The numbers that follow are not calculations or measurements: all are machine-learned estimates of what the specified method would give. Some random noise has been added.

We consider one In atom in place of a host Si atom and the Bi-on-Ge substitution on neighbouring sites in SiGe, ordered as zinc blende (the real alloy is random), for which the ML-estimated HSE06 defect binding energy (pair and separate parts all uncharged, positive means bound) is 1.8 eV.
In ML-estimated HSE06, the pair binding energy (energy of the isolated neutral defects minus that of the neutral pair) associated with Ru at an interstitial site immediately neighbouring the Co interstitial in SiGe is 0.79 eV.
Evaluating the defect binding energy (pair and separate parts all uncharged, positive means bound) for a single Cr interstitial next to interstitial Cl in Si with ML-estimated HSE06 gives 0.4 eV.
We report the ML-estimated HSE06 sequential binding energy (energy with which the preformed neutral cluster holds one further neutral interstitial) for the Ag_i defect attached to the In2V complex in Ge (Fd-3m) as 2.4 eV.
With the ML-estimated HSE06 functional, the defect-pair binding energy for one Bi atom in place of a host Ge atom and a single Pd interstitial side by side in SiGe, ordered as zinc blende (the real alloy is random) (remark: all defects neutral) works out to about 0.1 eV.
This section concerns the complex formed when interstitial Hf joins a vacancy with one Sb on neighbouring lattice sites in silicon, whose interstitial binding energy (relative to the existing neutral cluster and a distant neutral interstitial, positive if bound) in ML-estimated HSE06 is 3.1 eV.
Result for F at an interstitial site added to a dopant-vacancy complex of composition S3V in germanium, ML-estimated HSE06 level, attachment energy (one extra neutral interstitial joining a neutral cluster, positive if bound): about 2.0 eV.
